At the ML-DFT (r2SCAN) level, V₅Pt₄Au (P4/mmm, tetragonal) shows a unscreened plasma energy of free electrons of 3.96 eV.